Values estimated by a neural network (not simulated directly):

At the ML-r2SCAN+rVV10 with HSE06 band edges level, an Y<sub>Ba</sub> center in CdBaGe<sub>2</sub>Se<sub>4</sub> in P2/m (remark: further charges may be stable) shows a (+/0) defect level above the top of the valence band of 0.85 eV.
According to ML-r2SCAN+rVV10, Bi<sub>2</sub>Y<sub>2</sub>Ba in P4/mbm has a predicted energy band gap of 0.00 eV.
According to ML-DFT-r2SCAN, Sn<sub>2</sub>IF<sub>3</sub> in Cmcm has a bulk modulus B<sub>0</sub> of 17.2 GPa.
At the ML-r2SCAN, quasi-harmonic to first order level, Pd<sub>6</sub>Ba<sub>2</sub>SiSb in R-3m shows an α<sub>V</sub>/3 at room temperature (r2SCAN) of 13.3 ×10⁻⁶ K⁻¹.
At the ML-r2SCAN+D3 level, amorphous germanium-tellurium-selenium-sulfur (13 at.% Ge, 14 at.% Te, 5 at.% Se and 68 at.% S) (remark: a learned potential made the glass) shows a formation energy E<sub>f</sub> of -0.05 eV per atom.
At the ML-DFT-r2SCAN level, amorphous cobalt-niobium-silicon-phosphorus (29 at.% Co, 8 at.% Nb, 52 at.% Si and 11 at.% P) (remark: a learned potential made the glass; the modulus is about 15% above a fully relaxed glass's) shows a tensile modulus of 160 GPa.
According to ML-r2SCAN+rVV10 with HSE06 band edges, a v<sub>V</sub> center in VGa<sub>2</sub>NiO<sub>6</sub> in C2/c (remark: further charges may be stable) has a (0/−) defect level above the top of the valence band of 1.37 eV.
According to ML-r2SCAN with HSE06's shift, amorphous niobium-antimony-selenium (15 at.% Nb, 38 at.% Sb and 47 at.% Se) (remark: a learned potential made the glass; this method failed a lab check) has a predicted E<sub>Tauc</sub> of 1.03 eV.
At the ML-r2SCAN with HSE06 band edges level, C on N's site in Mg3N2 in Ia-3 (remark: further charges may be stable) shows a (+/0) defect level above the top of the valence band of 0.91 eV.
According to ML-DFT-r2SCAN, MnP<sub>2</sub>Se<sub>4</sub> in I-4 has an average linear thermal expansion coefficient at room temperature of 13.1 ×10⁻⁶ K⁻¹.
At the ML-HSEsol level, Be<sub>6</sub>Mg<sub>9</sub>Ca<sub>5</sub>Se<sub>20</sub> in P-1 shows an electronic dielectric constant of 5.51.
At the ML-DFT-r2SCAN level, AgIr<sub>3</sub>Ca<sub>2</sub>P<sub>4</sub> in P-4m2 shows a free-carrier plasma frequency of 3.96 eV.
At the ML-r2SCAN with HSE06's shift level, amorphous silver-germanium-sulfur (54 at.% Ag, 18 at.% Ge and 28 at.% S) (remark: a learned potential made the glass; this method failed a lab check) shows a predicted E<sub>Tauc</sub> of 1.11 eV.
According to an ML model of a learned potential, amorphous Si<sub>26.6</sub>La<sub>7.9</sub>Sr<sub>1.4</sub>O<sub>58.9</sub>N<sub>5.1</sub> has a mass density ρ<sub>m</sub> of 3.38 g/cm^3.
According to ML-r2SCAN+rVV10, amorphous Ga<sub>21</sub>Ge<sub>11.8</sub>Sn<sub>4.1</sub>O<sub>63.2</sub> (remark: a learned potential made the glass) has a tensile modulus of 100 GPa.
At the ML-r2SCAN+rVV10 with HSE06 band edges level, a Mn<sub>Ga</sub> center in Ga<sub>4</sub>HgAs<sub>4</sub>Se in R3m (in the growth that favours it most) (remark: further charges may be stable) shows a defect formation energy E^f for a mid-gap Fermi level of 0.85 eV.